Estimates, from a fitted model

For each compound: ML-estimated hardness [GPa]; ML-estimated atomic volume [Å³ per atom]; ML-estimated thermal conductivity [W/(cm K)]; ML-estimated temperature of fusion [K]; ML-estimated compression modulus [GPa]
niobium gold tungsten bromide NbAuWBr is 3.01 19.00 0.098 1477 103
intermetallic TiSn [P6/mmm] is 5.6 20.4 0.0453 1582 102
intermetallic Hf5TiGa2 is 6.9 19.86 0.094 1827 115
CeNd is 0.419 33.8 0.097 1071 28.0
gadolinium aluminum germanide GdAl2.91Ge0.09 is 3.67 19.74 0.180 1640 76
Ti0.75V0.25C is 32.9 10.08 0.308 3027 255
Nb0.96Ge0.04 is 2.44 17.88 0.234 2420 183
Ca(ClO3)2 is 1.55 14.90 0.0221 600 24.6
rhenium silicide Re5Si3 is 13.5 13.66 0.128 2304 283
lanthanum gadolinium niobium oxide La0.28Gd2.72NbO7 is 7.7 13.76 0.0092 2275 131
NbN0.882Se0.098 is 16.6 11.81 0.140 2417 259
SbAuSe is 2.59 24.7 0.0122 850 38.1
SeCN0.7O0.3 is 1.46 20.5 0.0203 393 9.0
CoS1.2236Se0.1064 is 5.8 14.90 0.058 1378 106
intermetallic La3Mg4Pb4 is 2.01 28.8 0.0177 1362 46.7
K3TlO2 is 1.07 23.2 0.0134 882 26.8